V5Ni7 (C2/m)
functional: ML-DFT (r2SCAN)
interband ε2 (3 eV): 25.6

IrPd2Ag (P4mm)
functional: ML-DFT (r2SCAN)
interband ε2 (3 eV): 12.0

Sc7Zn16Ga7Ir8Au (Pm)
functional: ML-DFT (r2SCAN)
interband ε2 (3 eV): 14.2

Rh2NiCu (R3m)
functional: ML-DFT (r2SCAN)
interband ε2 (3 eV): 13.2

Pt12Sr3Sc (P1, triclinic)
functional: ML-DFT (r2SCAN)
interband ε2 (3 eV): 12.3

V3AuMn4 (P4/mmm, tetragonal)
functional: ML-DFT (r2SCAN)
interband ε2 (3 eV): 19.3

V2Ti4Si5 (Ibam, orthorhombic)
functional: ML-DFT (r2SCAN)
interband ε2 (3 eV): 14.4

PdCu2W (Pmmn, orthorhombic)
functional: ML-DFT (r2SCAN)
interband ε2 (3 eV): 20.5

Rh2Ba2Te2S (I4/mmm, tetragonal)
functional: ML-r2SCAN+rVV10
interband ε2 (3 eV): 6.32

Ir9AgCa2 (R-3m, rhombohedral)
functional: ML-DFT (r2SCAN)
interband ε2 (3 eV): 14.6

Ga4Ir (Im-3m, cubic)
functional: ML-DFT (r2SCAN)
interband ε2 (3 eV): 16.8

Mn4TaZr (R3m, rhombohedral)
functional: ML-DFT (r2SCAN)
interband ε2 (3 eV): 17.7

BiBa7Se5 (Cmcm, orthorhombic)
functional: ML-r2SCAN+rVV10
interband ε2 (3 eV): 3.19

Hf2Ni3AgIn2 (P3m1)
functional: ML-DFT (r2SCAN)
interband ε2 (3 eV): 17.0

GaAuV (P6_3/mmc, hexagonal)
functional: ML-DFT (r2SCAN)
interband ε2 (3 eV): 16.9

CuRuLa2 (C2/m, monoclinic)
functional: ML-DFT (r2SCAN)
interband ε2 (3 eV): 15.5

Rh19Mo2Cr3Mn2 (P1, triclinic)
functional: ML-DFT (r2SCAN)
interband ε2 (3 eV): 22.6

SnPt2Ge (Pmmn, orthorhombic)
functional: ML-DFT (r2SCAN)
interband ε2 (3 eV): 10.8

Pa2TcGa (Fm-3m)
functional: ML-DFT (r2SCAN)
interband ε2 (3 eV): 22.3

Ni6Sc2Lu (P6/mmm, hexagonal)
functional: ML-DFT (r2SCAN)
interband ε2 (3 eV): 13.9

ZnIr3Si4 (Cmcm)
functional: ML-DFT (r2SCAN)
interband ε2 (3 eV): 12.8

Mn2PdC (R3m)
functional: ML-DFT (r2SCAN)
interband ε2 (3 eV): 13.5

Be2Ta4N (P-3m1, trigonal)
functional: ML-DFT (r2SCAN)
interband ε2 (3 eV): 15.9

La6SiGe2Se3 (P4/nmm, tetragonal)
functional: ML-DFT (r2SCAN)
interband ε2 (3 eV): 7.62

Dy7Co4ScGe12 (R-3)
functional: ML-DFT (r2SCAN)
interband ε2 (3 eV): 16.2

AgPtScY (P1, triclinic)
functional: ML-DFT (r2SCAN)
interband ε2 (3 eV): 8.5

InSn2GeTe3Pd2 (P-3m1, trigonal)
functional: ML-DFT (r2SCAN)
interband ε2 (3 eV): 14.2

Ru6NiFe (P4/mmm, tetragonal)
functional: ML-DFT (r2SCAN)
interband ε2 (3 eV): 21.4

MgZn3Te16Rh8 (C2/m, monoclinic)
functional: ML-DFT (r2SCAN)
interband ε2 (3 eV): 12.9

Ba3Mn4B16 (Pmmm)
functional: ML-DFT (r2SCAN)
interband ε2 (3 eV): 11.2

ZnIr2MnS (P4/mmm, tetragonal)
functional: ML-DFT (r2SCAN)
interband ε2 (3 eV): 15.4

Cr4MnCaSi4 (P4_2/mnm, tetragonal)
functional: ML-DFT (r2SCAN)
interband ε2 (3 eV): 16.3